Estimates from a network trained on simulations for possibly hypothetical materials (not calculations):

## amorphous Si73Y18Ca9 oxide
ML-r2SCAN+rVV10 results
remark: a learned potential made the glass
mean bond length: 1.88 Å

## InP/Zn0.875Mg0.125S on GaP(001)
ML-HSE06+SOC results
predicted second layer's gap: 3.3 eV

## Cu2 Pd1 Zn5 (Immm)
ML-r2SCAN results
interband ε2 (0.5 eV): 81

## B1 O7 P2 Zr1 (C2)
ML-r2SCAN+U results
highest phonon frequency: 1295 cm-1

## rutile iridium oxide (100)/cubic barium oxide (100) stack
ML-r2SCAN+rVV10 results
interface dipole: 3.0 eV

## Cu3 Pd1 Ru4 Si2 (P6/mmm)
ML-r2SCAN results
cohesive energy: 5.2 eV/atom

## Ga6 Ti1 Y2 (R3)
ML-r2SCAN results
interband ε2 (0.5 eV): 60

## RhPS (P42/mcm)
ML-r2SCAN results
gap slope with pressure: 7 meV/GPa